Estimates for ideal, clean interfaces

- R-3m Tl2O(0001) deposited on Pnnm InS(101): estimated r2SCAN+rVV10 work per unit area to separate the interface into two free surfaces 0.46 J m-2